These calculated values have been blurred a little, so none is exact

We ran approximate HSE06 on nitrogen on the oxygen site paired with yttrium replacing a hafnium atom in monoclinic HfO2 in P21/c (remark: the host may rearrange around N_O–Y_Hf(+1)) and found that its +1/-2 ionization level above the VBM is 2.27 eV.